Values estimated by a neural network (not first-principles results):

ML-r2SCAN run on amorphous As77Al23 oxynitride with 40% N (remark: a learned potential made the glass) finished: predicted Eg including tail states = 2.53 eV
ML-r2SCAN run on amorphous La59Al33Si8 oxide (remark: a learned potential made the glass) finished: predicted Eg including tail states = 4.11 eV
ML-r2SCAN run on amorphous (Al2O3)0.695(SiO2)0.254(TiO2)0.051 (remark: a learned potential made the glass) finished: predicted Eg including tail states = 3.40 eV
ML-r2SCAN run on amorphous Al49Ru31Sr12Sc8 oxynitride with 6% N (remark: a learned potential made the glass) finished: predicted Eg including tail states = 2.58 eV
ML-HSE06 run on amorphous (Al2O3)0.367(La2O3)0.33(Ta2O5)0.138(SiO2)0.165 (remark: a learned potential made the glass) finished: predicted Eg including tail states = 5.38 eV
ML-HSE06 run on amorphous (SiO2)0.507(Al2O3)0.254(Y2O3)0.239 (remark: a learned potential made the glass) finished: predicted Eg including tail states = 5.60 eV
ML-r2SCAN run on amorphous Mg48Si44Ti8 oxynitride with 10% N (remark: a learned potential made the glass) finished: predicted Eg including tail states = 2.92 eV
ML-r2SCAN+D3 run on amorphous Ga5Ge12Te83 (remark: a learned potential made the glass) finished: predicted bandgap without tail states = 0.91 eV
ML-HSE06 run on amorphous (Al2O3)0.327(SiO2)0.639(La2O3)0.034 (remark: a learned potential made the glass) finished: predicted Eg including tail states = 5.59 eV
ML-r2SCAN+D3 run on amorphous Ge11Se16S73 (remark: a learned potential made the glass) finished: predicted bandgap without tail states = 2.29 eV
ML-HSE06 run on amorphous Si0.87Al0.13O1.739N0.131 (remark: a learned potential made the glass) finished: predicted Eg including tail states = 5.49 eV
ML-r2SCAN run on amorphous Si0.56Mg0.44O0.88N0.453 (remark: a learned potential made the glass) finished: predicted Eg including tail states = 3.27 eV
ML-HSE06 run on amorphous Al0.51Si0.49O1.449N0.198 (remark: a learned potential made the glass) finished: predicted Eg including tail states = 4.78 eV
ML-r2SCAN run on amorphous (SrO)0.701(SiO2)0.268(Al2O3)0.031 (remark: a learned potential made the glass) finished: predicted Eg including tail states = 3.67 eV
ML-r2SCAN run on amorphous (SiO2)0.687(La2O3)0.205(MgO)0.108 (remark: a learned potential made the glass) finished: predicted Eg including tail states = 4.54 eV
ML-r2SCAN run on amorphous Si0.59Ta0.28Al0.13O1.779N0.198 (remark: a learned potential made the glass) finished: predicted Eg including tail states = 3.06 eV
ML-r2SCAN+D3 run on amorphous As17Se83 (remark: a learned potential made the glass) finished: predicted bandgap without tail states = 1.61 eV
ML-HSE06 run on amorphous Mg40Si32Ta22Sr6 oxynitride with 39% N (remark: a learned potential made the glass) finished: predicted Eg including tail states = 3.78 eV
ML-r2SCAN run on amorphous Ga63La37 oxynitride with 22% N (remark: a learned potential made the glass) finished: predicted Eg including tail states = 2.81 eV
ML-r2SCAN run on amorphous Si58La32Ti10 oxide (remark: a learned potential made the glass) finished: predicted Eg including tail states = 3.60 eV
ML-HSE06 run on amorphous Mg0.69Si0.31O0.753N0.371 (remark: a learned potential made the glass) finished: predicted Eg including tail states = 3.69 eV
ML-r2SCAN run on amorphous Si95Sc5 oxynitride with 34% N (remark: a learned potential made the glass) finished: predicted Eg including tail states = 3.27 eV
ML-r2SCAN+D3 run on amorphous As15Sb62Te18Se5 (remark: a learned potential made the glass) finished: predicted bandgap without tail states = 0.98 eV
ML-r2SCAN+D3 run on amorphous Ga41Si24Se25S10 (remark: a learned potential made the glass) finished: predicted bandgap without tail states = 1.78 eV
ML-HSE06 run on amorphous (Al2O3)0.55(MgO)0.388(TiO2)0.062 (remark: a learned potential made the glass) finished: predicted Eg including tail states = 4.71 eV
ML-HSE06 run on GeYOxNy glass (Ge:Y = 56:44, O:N = 82:18) (remark: a learned potential made the glass) finished: predicted Eg including tail states = 4.05 eV
ML-HSE06 run on amorphous Ga23Ge20As18Se21S18 (remark: a learned potential made the glass) finished: predicted bandgap without tail states = 2.06 eV
ML-HSE06 run on amorphous Ga5Ge16Si16Se63 (remark: a learned potential made the glass) finished: predicted bandgap without tail states = 2.46 eV
ML-r2SCAN run on amorphous (SiO2)0.907(Y2O3)0.077(Al2O3)0.016 (remark: a learned potential made the glass) finished: predicted Eg including tail states = 4.89 eV
ML-HSE06 run on amorphous Si0.61Sc0.24La0.09Mg0.06O1.269N0.337 (remark: a learned potential made the glass) finished: predicted Eg including tail states = 4.53 eV
ML-HSE06 run on amorphous Si0.47Ta0.44Mg0.09O1.202N0.619 (remark: a learned potential made the glass) finished: predicted Eg including tail states = 3.37 eV
ML-r2SCAN+D3 run on amorphous Se50S50 (at.%) (remark: a learned potential made the glass) finished: predicted bandgap without tail states = 1.94 eV